Values estimated by a neural network for possibly hypothetical materials:

When melt-quenched amorphous 56.2SnO₂·31.5ZrO₂·12.4In₂O₃ is calculated with ML-r²SCAN+rVV10 (remark: a learned potential made the glass), the Young's modulus is 126 GPa. We ran ML-r²SCAN+rVV10 on amorphous Si70W30 oxynitride with 13% N (remark: a learned potential made the glass) and found that its Young's modulus is 67 GPa.